# Output of a DFT surrogate for materials that may not exist

Task: estimate the ML-r²SCAN result for RaZnBe₂(BO₃)₂F₂ in No. 147.
Answer: static εr 9.1

Q: What does ML-r²SCAN and r²SCAN+rVV10 give for CsRbO in I4/mmm?
A: The static εr is 11.3.